Estimates from a network trained on simulations for possibly hypothetical materials (not calculations)

Calculations on triclinic Hf2ON2 (space group P1, #1) with ML-r²SCANh (remark: without LO-TO splitting) yield a top zone-centre optical mode of 801 1/cm. Calculations on trigonal TiDySbO6 (space group P312, #149) with ML-r²SCAN+rVV10 (remark: without LO-TO splitting) yield a top zone-centre optical mode of 714 1/cm. With ML-DFT-r2SCAN, we obtain for trigonal WGaInO6 (space group P321, #150) (remark: without LO-TO splitting) a top zone-centre optical mode of 852 1/cm. With ML-r²SCAN+rVV10, we obtain for tetragonal ZrHgBaSe4 (space group P4/nbm, #125) (remark: without LO-TO splitting) a top zone-centre optical mode of 278 1/cm. Calculations on tetragonal PbLi2GeO4 (space group I-42m, #121) with ML-DFT-r2SCAN (remark: without LO-TO splitting) yield a top zone-centre optical mode of 737 1/cm. Calculations on hexagonal La4ZnSi3O13 (space group P63, #173) with ML-DFT-r2SCAN (remark: without LO-TO splitting) yield a top zone-centre optical mode of 1008 1/cm. Calculations on orthorhombic MoN2 (molybdenum dinitride) (space group Cmc21, #36) with ML-DFT-r2SCAN (remark: without LO-TO splitting) yield a top zone-centre optical mode of 1145 1/cm. Calculations on cubic MnHfRb2K2F12 (space group Fm-3m, #225) with ML-r²SCAN+U (remark: without LO-TO splitting) yield a top zone-centre optical mode of 663 1/cm. With ML-DFT-r2SCAN, we obtain for rhombohedral MoHg2Tl2O5 (space group R3m, #160) (remark: without LO-TO splitting) a top zone-centre optical mode of 882 1/cm. With ML-r²SCAN+rVV10, we obtain for Cu2AlS4 (space group I-42m) (remark: without LO-TO splitting) a top zone-centre optical mode of 462 1/cm. With ML-PBEsol+U, we obtain for orthorhombic Re2PdO8 (space group C2221, #20) (remark: without LO-TO splitting) a top zone-centre optical mode of 1027 1/cm. With ML-DFT-r2SCAN, we obtain for monoclinic AuPtSe4 (space group P2/m, #10) (remark: without LO-TO splitting) a top zone-centre optical mode of 236 1/cm. With ML-DFT-r2SCAN, we obtain for YCu3Te3 (space group Pnnm) (remark: without LO-TO splitting) a top zone-centre optical mode of 188 1/cm. Calculations on MnHfF6 (space group R-3) with ML-r²SCAN+U (remark: without LO-TO splitting) yield a top zone-centre optical mode of 638 1/cm. With ML-r²SCAN+rVV10, we obtain for half-Heusler BiPdNd (remark: without LO-TO splitting) a top zone-centre optical mode of 135 1/cm. Calculations on C8H8Cl2N4Cd (space group Ccce) with ML-r²SCAN+rVV10 (remark: without LO-TO splitting) yield a top zone-centre optical mode of 3338 1/cm. With ML-DFT-r2SCAN, we obtain for orthorhombic CrMnZnSe4 (space group Imma, #74) (remark: without LO-TO splitting) a top zone-centre optical mode of 276 1/cm. Calculations on rhombohedral FeZnMgTe3 (space group R3, #146) with ML-r²SCAN+rVV10 (remark: without LO-TO splitting) yield a top zone-centre optical mode of 255 1/cm. With ML-r²SCAN+rVV10, we obtain for trigonal AgLaSe2 (space group P-3m1, #164) (remark: without LO-TO splitting) a top zone-centre optical mode of 176 1/cm. With ML-DFT-r2SCAN, we obtain for Sc2Co6Bi2O19 (space group R32) (remark: without LO-TO splitting) a top zone-centre optical mode of 718 1/cm. With ML-HSEsol, we obtain for tetragonal BiZnLiAs2 (space group P-4m2, #115) (remark: without LO-TO splitting) a top zone-centre optical mode of 338 1/cm. With ML-r²SCAN+rVV10, we obtain for tetragonal InAgGeSe4 (space group I-4, #82) (remark: without LO-TO splitting) a top zone-centre optical mode of 270 1/cm. Calculations on hexagonal ScYCa4N4 (space group P63/m, #176) with ML-DFT-r2SCAN (remark: without LO-TO splitting) yield a top zone-centre optical mode of 592 1/cm. Calculations on monoclinic Sm2C3N6 (space group C2/m, #12) with ML-DFT-r2SCAN (remark: without LO-TO splitting) yield a top zone-centre optical mode of 2117 1/cm.